# Properties predicted by machine learning for real and hypothetical materials

## NaNbO3/CaSnO3 on Na0.5Ag0.5Ta0.5Nb0.5O3(001)
an ML model of a dielectric-dependent hybrid + spin-orbit coupling results
remark: this method failed a lab check
barrier height for electrons going from NaNbO3 to CaSnO3: 1.03 eV

## β-Al1.25Ga0.75O3/β-Al1.5In0.25Ga0.25O3 on β-Al0.75Ga1.25O3(010)
an ML model of a dielectric-dependent hybrid + spin-orbit coupling results
remark: this method failed a lab check
barrier height for electrons going from β-Al1.25Ga0.75O3 to β-Al1.5In0.25Ga0.25O3: -0.40 eV

## interface of Ca0.5Ba0.5SnO3 with barium titanate on a (001) Sr0.5Pb0.5Sn0.75Ti0.25O3 substrate
an ML model of a dielectric-dependent hybrid + spin-orbit coupling results
remark: this method failed a lab check
barrier height for electrons going from Ba0.5Ca0.5SnO3 to BaTiO3: 0.03 eV

## interface of sodium antimonate with YGaO3 on a (001) NdGaO3 substrate
an ML model of a dielectric-dependent hybrid + spin-orbit coupling results
remark: this method failed a lab check
barrier height for electrons going from NaSbO3 to YGaO3: 3.20 eV

## interface of lead zirconate with BaSn0.5Zr0.5O3 on a (001) BiScO3 substrate
an ML model of a dielectric-dependent hybrid + spin-orbit coupling results
remark: this method failed a lab check
barrier height for electrons going from PbZrO3 to BaZr0.5Sn0.5O3: 1.97 eV

## interface of β-Ga1.75Al0.25O3 with β-Al0.75In0.5Ga0.75O3 on a (−201) β-AlGaO3 substrate
an ML model of a dielectric-dependent hybrid + spin-orbit coupling results
remark: this method failed a lab check
barrier height for electrons going from β-Al0.25Ga1.75O3 to β-Al0.75In0.5Ga0.75O3: -0.09 eV

## β-Al0.5In0.5GaO3/β-Al1.5Ga0.5O3 on β-Ga2O3(010)
an ML model of a dielectric-dependent hybrid + spin-orbit coupling results
remark: this method failed a lab check
barrier height for electrons going from β-Al0.5In0.5GaO3 to β-Al1.5Ga0.5O3: 1.58 eV

## interface of barium stannate with BiLuO3 on a (001) LaScO3 substrate
an ML model of a dielectric-dependent hybrid + spin-orbit coupling results
remark: this method failed a lab check
barrier height for electrons going from BaSnO3 to BiLuO3: 1.90 eV

## interface of potassium niobate with KNb0.25Ta0.75O3 on a (001) La0.5Bi0.5LuO3 substrate
an ML model of a dielectric-dependent hybrid + spin-orbit coupling results
remark: this method failed a lab check
barrier height for electrons going from KNbO3 to KTa0.75Nb0.25O3: 0.36 eV

## interface of strontium zirconate with Pb0.5Ca0.5SnO3 on a (001) Ca0.5Pb0.5SnO3 substrate
an ML model of a dielectric-dependent hybrid + spin-orbit coupling results
remark: this method failed a lab check
barrier height for electrons going from SrZrO3 to Ca0.5Pb0.5SnO3: -1.38 eV

## interface of La0.5Y0.5Ga0.5Lu0.5O3 with potassium niobate on a (001) La0.5Y0.5ScO3 substrate
an ML model of a dielectric-dependent hybrid + spin-orbit coupling results
remark: this method failed a lab check
barrier height for electrons going from La0.5Y0.5Ga0.5Lu0.5O3 to KNbO3: -3.70 eV

## interface of calcium stannate with Bi0.5La0.5ScO3 on a (001) PbHf0.75Sn0.25O3 substrate
an ML model of a dielectric-dependent hybrid + spin-orbit coupling results
remark: this method failed a lab check
barrier height for electrons going from CaSnO3 to La0.5Bi0.5ScO3: 0.80 eV

## KTaO3/PbHfO3 on PbTiO3(001)
an ML model of a dielectric-dependent hybrid + spin-orbit coupling results
remark: this method failed a lab check
barrier height for electrons going from KTaO3 to PbHfO3: 0.34 eV

## BaTiO3/Sr0.5Pb0.5Hf0.75Ti0.25O3 on BaSnO3(001)
an ML model of a dielectric-dependent hybrid + spin-orbit coupling results
remark: this method failed a lab check
barrier height for electrons going from BaTiO3 to Sr0.5Pb0.5Hf0.75Ti0.25O3: 1.09 eV

## interface of Y0.5La0.5ScO3 with lanthanum scandate on a (001) SrTiO3 substrate
an ML model of a dielectric-dependent hybrid + spin-orbit coupling results
remark: this method failed a lab check
barrier height for electrons going from La0.5Y0.5ScO3 to LaScO3: -0.14 eV

## interface of β-Al1.25In0.5Ga0.25O3 with β-In0.25Al0.75GaO3 on a (001) β-AlGaO3 substrate
an ML model of a dielectric-dependent hybrid + spin-orbit coupling results
remark: this method failed a lab check
barrier height for electrons going from β-Al1.25In0.5Ga0.25O3 to β-Al0.75In0.25GaO3: 0.06 eV